- YInO3–SrSnxTi1−xO3 (x = 0.5) heterointerface on a (001) AgNbO3 substrate: an ML model of a dielectric-dependent hybrid + SOC (remark: this method failed a lab check) ΔE_v (YInO3 relative to SrSn0.5Ti0.5O3) 0.55 eV
- film of Mo (110) on α-MoB-structured WB (110): ML-r²SCAN+rVV10 (remark: this method failed a lab check) interfacial cleavage energy 4.79 J m-2